Estimates, from a fitted model

For each compound: ML-estimated bulk modulus B [GPa]; ML-estimated formation enthalpy [eV/atom]; ML-estimated highest phonon frequency [THz]; ML-estimated coefficient of thermal conductivity [W/(m K)]
Nb2In2C = 138 -0.36 17.9 16.6
tetragonal Sn0.99Ni0.01Se2 (P4_2/mnm) = 34.8 -0.41 7.38 4.96
Ba2SiBi2Cl2O6 = 48.0 -2.43 27.6 1.00
NdPdMg = 64 -0.66 6.78 11.6
Eu2HfCu10 = 91 -0.14 7.28 29.6
LaNi4In12 = 80 -0.29 6.37 26.0
BaCd2O18Ta6 = 173 -2.92 26.6 1.98
Ga4HfO8 = 167 -2.59 24.3 6.1
Cu(ClO4)2 = 18.1 -0.23 41.4 2.09
Sr2Os2O7 = 150 -2.01 22.1 3.45
LuP7Se18 = 16.6 -0.28 14.4 1.35
cubic Zn0.3Fe2.7O4 (Fd-3m) = 180 -1.70 20.2 6.9
K5Bi2PtBr13 = 15.1 -1.26 6.49 0.314
tetragonal DySb2Au (P4/nmm) = 78 -0.72 4.71 18.1
Rb4Sb3Pd2I15Br24 = 10.0 -0.62 8.07 0.460
SrSc11Ga3O22 = 181 -3.57 22.0 4.72
C6H8O2Mn3I = 23.2 -0.37 97.6 2.17
K0.2Li0.8F = 51 -3.16 11.9 4.54
Sn6O11Br2 = 95 -1.81 22.7 9.2
Pt4B5 = 246 -0.13 23.8 21.2
CaBiIO2 = 41.2 -1.95 16.9 1.34
Y2MgIrO6 (P21/c) = 174 -2.86 20.7 3.98
MgGeSb2 = 49.0 -0.16 8.34 6.5
SrYbF5 = 76 -4.23 15.1 2.04
NiN2 (nickel pernitride) = 208 0.24 34.0 31.9
Mn2Mo3As = 190 -0.16 9.37 9.0
KCoSiO4 = 65 -2.33 29.5 3.40
In2BeS4 = 62 -0.87 17.0 3.09
tetragonal GeSiTe (P4/nmm) = 30.8 -0.08 12.4 8.8
Nd2CoO4 = 140 -3.01 19.0 2.91
ScCl4 = 14.5 -2.08 11.4 2.44
PdFeO2 = 180 -1.14 20.5 78